Machine-learning estimates, not calculations

cobalt(100) (Fm-3m) on top of strontium titanate (100) (Pm-3m) was studied in ML-estimated r2SCAN+rVV10 (remark: this method failed a lab check: work of separation), where its work of separation equals 2 J/m2. C2 Ni5Ge3(100) on Pnma PtSi(100) was studied in ML-estimated r2SCAN+rVV10, where its work of separation equals 3.53 J/m2. hafnium dihydride (101) (I4/mmm) on top of aluminum(111) (Fm-3m) was studied in ML-estimated r2SCAN+rVV10, where its work of separation equals 2.03 J/m2. hafnium tritelluride (001) (P21/m) on top of calcium hydride (011) (Pnma) was studied in ML-estimated r2SCAN+rVV10 (remark: this method failed a lab check: work of separation), where its work of separation equals 0.47 J/m2. Within ML-estimated r2SCAN+rVV10, zinc orthostannate (100) (Imma) [spinel (110)] on top of barium bismuthate (10-1) (C2/m) is found to have a work of separation of 1.99 J/m2. Within ML-estimated r2SCAN+rVV10, PaIr3(100) (Pm-3m) on top of molybdenum disulfide (0001) (R3m) (remark: this method failed a lab check: work of separation) is found to have a work of separation of 1.62 J/m2. Within ML-estimated r2SCAN+rVV10, NbIr3(110) (Pm-3m) on top of LaCuO3(11-20) (R-3c) is found to have a work of separation of 4.23 J/m2. bismuth(0001) (R-3m) on top of silver tetrafluoroaurate (112) (I4/mcm) was studied in ML-estimated r2SCAN+rVV10 (remark: this method failed a lab check: work of separation), where its work of separation equals 0.66 J/m2. Within ML-estimated r2SCAN+rVV10, nickel arsenide (10-10) (P63/mmc) on top of tungsten(110) (Pm-3n) is found to have a work of separation of 4.3 J/m2. Within ML-estimated r2SCAN+rVV10, Nb2AlC(0001) (P63/mmc) on top of tantalum borate (100) (I41/amd) (remark: this method failed a lab check: work of separation) is found to have a work of separation of 2.61 J/m2. barium sulfide (100) (Fm-3m) on top of calcium fluoride (111) (Fm-3m) was studied in ML-estimated r2SCAN+rVV10, where its work of separation equals 0.39 J/m2. Within ML-estimated r2SCAN+rVV10, TiTc(110) (Pm-3m) on top of terbium(10-11) (P63/mmc) is found to have a work of separation of 3.14 J/m2.